Learned estimates of DFT results for materials that may not exist (not calculations).

LaPdP in P6_3/mmc by ML-r2SCAN, quasi-harmonic to first order → r2SCAN-calculated average linear thermal expansivity at T = 300 K 11 10⁻⁶/K
CeAl4Ga6Cu in Pnma by ML-r²SCAN → orientation-averaged linear expansion coefficient α(300 K) 17 10⁻⁶/K
Ba2Sr3AlGe18 in Pmm2 by ML-r2SCAN, quasi-harmonic to first order → r2SCAN-calculated average linear thermal expansivity at T = 300 K 17 10⁻⁶/K
FrNa2Bi in Fm-3m by ML-r2SCAN+rVV10, quasi-harmonic to first order → r2SCAN-calculated average linear thermal expansivity at T = 300 K 38 10⁻⁶/K
TiBO3 in R3c by ML-r2SCAN, quasi-harmonic to first order → r2SCAN-calculated average linear thermal expansivity at T = 300 K 5 10⁻⁶/K
Fe5B3 in I4/mcm by ML-r²SCAN → orientation-averaged linear expansion coefficient α(300 K) 8 10⁻⁶/K
La2Tc2Al in C2/c by ML-r2SCAN, quasi-harmonic to first order → r2SCAN-calculated average linear thermal expansivity at T = 300 K 9 10⁻⁶/K
Sr6PdPt in Amm2 by ML-r²SCAN → orientation-averaged linear expansion coefficient α(300 K) 17 10⁻⁶/K
TmIn3Al8P12 in P1 by ML-r²SCAN → orientation-averaged linear expansion coefficient α(300 K) 4 10⁻⁶/K
ScHf2C3 in Immm by ML-r²SCAN → orientation-averaged linear expansion coefficient α(300 K) 6 10⁻⁶/K
YAlN2 in I-42d by ML-r2SCAN+rVV10, quasi-harmonic to first order → r2SCAN-calculated average linear thermal expansivity at T = 300 K 4 10⁻⁶/K
Li2AlV18Zn4Cr2 in C2/m by ML-r²SCAN → orientation-averaged linear expansion coefficient α(300 K) 11 10⁻⁶/K
Cr2Pd3Sc in P4mm by ML-r2SCAN, quasi-harmonic to first order → r2SCAN-calculated average linear thermal expansivity at T = 300 K 12 10⁻⁶/K
Cu2CoSn in I4/mmm by ML-r²SCAN → orientation-averaged linear expansion coefficient α(300 K) 17 10⁻⁶/K
LaRh3BP in Cmcm by ML-r2SCAN, quasi-harmonic to first order → r2SCAN-calculated average linear thermal expansivity at T = 300 K 9 10⁻⁶/K
Mn2BC in P-6m2 by ML-r2SCAN, quasi-harmonic to first order → r2SCAN-calculated average linear thermal expansivity at T = 300 K 6 10⁻⁶/K
NaNbO3 in Cmc2_1 by ML-r2SCAN, quasi-harmonic to first order → r2SCAN-calculated average linear thermal expansivity at T = 300 K 15 10⁻⁶/K
Ca3ZnSi2 in P3121 by ML-r2SCAN, quasi-harmonic to first order → r2SCAN-calculated average linear thermal expansivity at T = 300 K 14 10⁻⁶/K
Mn4Co6Si3Ge2O25 in P-1 by ML-r2SCAN, quasi-harmonic to first order → r2SCAN-calculated average linear thermal expansivity at T = 300 K 6 10⁻⁶/K
Ga8Si8C7 in F-43m by ML-r2SCAN, quasi-harmonic to first order → r2SCAN-calculated average linear thermal expansivity at T = 300 K 5 10⁻⁶/K
Cr3Ni12GeSb9 in P4/mmm by ML-r2SCAN, quasi-harmonic to first order → r2SCAN-calculated average linear thermal expansivity at T = 300 K 16 10⁻⁶/K
CuHg2AlS4 in I-4 by ML-r2SCAN, quasi-harmonic to first order → r2SCAN-calculated average linear thermal expansivity at T = 300 K 8 10⁻⁶/K
BaCu2Si2 in I4/mmm by ML-r²SCAN → orientation-averaged linear expansion coefficient α(300 K) 16 10⁻⁶/K
Sc6Ge2C in P2_1/c by ML-r2SCAN, quasi-harmonic to first order → r2SCAN-calculated average linear thermal expansivity at T = 300 K 10 10⁻⁶/K